Estimates from a network trained on simulations (not simulated directly).

ML-RPBE gives a (011)-oriented Lu4Si4IrRu3 surface (space group Imma) an adsorption energy of N by RPBE of -0.88 eV.
an ML model of the study of adsorption in HSE06+D4 (starting from r²SCAN's structures) predicts that a (01-15)-oriented Ru3Ni2 surface (space group R-3m) has an adsorption energy of H by HSE06+D4 of -0.88 eV.
ML-RPBE gives the (111) surface of NiAg7 (space group Fm-3m) an adsorption energy of N by RPBE of 1.22 eV.
ML-RPBE predicts that the (001) surface of Ag2Nb5O9 (space group P4/mmm) has an adsorption energy of CO by RPBE of -0.87 eV.
an ML model of the study of adsorption in HSE06+D4 (starting from r²SCAN's structures) predicts that a (111)-oriented FeRhAl2 surface (space group P4/mmm) has an adsorption energy of H by HSE06+D4 of -0.76 eV.
ML-RPBE gives a (100)-oriented Mn3Se4S surface (space group Cm) an adsorption energy of C by RPBE of 4.02 eV.
ML-RPBE predicts that a (132)-oriented MgSi surface (space group Cmcm) has an adsorption energy of N by RPBE of -0.56 eV.
ML-RPBE gives a (112)-oriented NbSi surface (space group I4_1/amd) an adsorption energy of CH3 by RPBE of 0.61 eV.
ML-DFT (r2SCAN) gives a (100)-oriented ordered Zr0.5Ti0.5Au2 surface (space group P4/mmm) an adsorption energy of O by r2SCAN of -1.92 eV.
ML-RPBE predicts that the (111) surface of NiCu3 (space group Pm-3m) has an adsorption energy of N by RPBE of 0.80 eV.
ML-RPBE predicts that a (100)-oriented MgZrGePd7 surface (space group I4/mmm) has an adsorption energy of CO by RPBE of -1.18 eV.
ML-DFT (r2SCAN) gives a (110)-oriented Sc2IrPd surface (space group Fm-3m) an adsorption energy of C by r2SCAN of 1.98 eV.
ML-RPBE gives a (001)-oriented Zr2Cu2Ga3 surface (space group I4/mmm) an adsorption energy of N by RPBE of -0.78 eV.
ML-RPBE gives the (310) surface of RhPdPb4 (space group I422) an adsorption energy of N by RPBE of 1.41 eV.
an ML model of the study of adsorption in HSE06 (starting from r²SCAN's structures) gives a (010)-oriented Lu5Si4 surface (space group P2_1/c) an adsorption energy of CO by HSE06 of -1.93 eV.
ML-RPBE gives a (100)-oriented Be2AlO2N surface (space group Cmc2_1) an adsorption energy of N by RPBE of 2.40 eV.
ML-DFT (r2SCAN) predicts that the (110) surface of Rh2InZn (space group Fm-3m) has an adsorption energy of H by r2SCAN of -0.62 eV.
ML-DFT (r2SCAN) predicts that a (001)-oriented LaMn2CoTe2O12 surface (space group P-1) has an adsorption energy of CO by r2SCAN of -0.61 eV.
an ML model of the study of adsorption in HSE06 (starting from r²SCAN's structures) gives a (311)-oriented ZrGe2 surface (space group Fddd) an adsorption energy of Cl by HSE06 of -1.95 eV.
ML-DFT (r2SCAN) gives a (100)-oriented Ba2Al2Cu4Au surface (space group P2_13) an adsorption energy of H by r2SCAN of -0.56 eV.
an ML model of the study of adsorption in HSE06 (starting from r²SCAN's structures) predicts that a (11-21)-oriented NiPdZn surface (space group P-62m) has an adsorption energy of N by HSE06 of 0.11 eV.
ML-RPBE gives a (12-32)-oriented Zr5Ta9Si20Mo6 surface (space group R3m) an adsorption energy of H by RPBE of -0.58 eV.
an ML model of the study of adsorption in HSE06+D4 (starting from r²SCAN's structures) predicts that a (10-12)-oriented PuCoB4 surface (space group P6/mmm) has an adsorption energy of H by HSE06+D4 of -1.21 eV.
ML-RPBE predicts that a (201)-oriented Mo2OsB2 surface (space group P4/mbm) has an adsorption energy of H by RPBE of -0.60 eV.
ML-DFT (r2SCAN) predicts that a (20-1)-oriented Hf4N surface (space group C2/m) has an adsorption energy of C by r2SCAN of 0.21 eV.
ML-RPBE gives the (110) surface of Li11Co2O8 (space group Pmm2) an adsorption energy of C by RPBE of 3.84 eV.
an ML model of the study of adsorption in HSE06+D4 (starting from r²SCAN's structures) gives a (111)-oriented Mg2MnRuN4 surface (space group I-4m2) an adsorption energy of H by HSE06+D4 of -1.38 eV.
ML-BEEF-vdW, on RPBE's structures gives the (001) surface of Y5SiS5 (space group C2/m) an adsorption energy of CO by BEEF-vdW of -0.67 eV.
ML-RPBE gives the (110) surface of Ca3MnBi8P2Pd5 (space group P1) an adsorption energy of O by RPBE of -0.08 eV.
ML-DFT (r2SCAN) predicts that a (100)-oriented Nb2Cd3 surface (space group Pnma) has an adsorption energy of O by r2SCAN of -0.39 eV.
ML-RPBE predicts that the (110) surface of Sr3Ta2O8 (space group C2/c) has an adsorption energy of N by RPBE of 2.27 eV.
an ML model of the study of adsorption in HSE06+D4 (starting from r²SCAN+rVV10's structures) gives the (130) surface of CsRbTlSb (space group Imm2) an adsorption energy of H by HSE06+D4 of 0.14 eV.